Approximate values from a learned model for possibly hypothetical materials (not calculations).

crystal, space group, system, method, result
TiS2/single-layer WSSe (Se side down), -, -, ML-r2SCAN+rVV10, rigid work of separation 0.3 J m⁻²
PbS3 (lead sulfide), P4/mmm, (1 1 4) facet, ML-r2SCAN+rVV10, electron work function 4.8 eV
GeAsO, C2/m, -, ML-r2SCAN and r2SCAN+rVV10, static dielectric constant 10
Cr, P4132, Mn in dilute solid solution, ML-DFT-r2SCAN, E_sol relative to the pure solute element 0.3 eV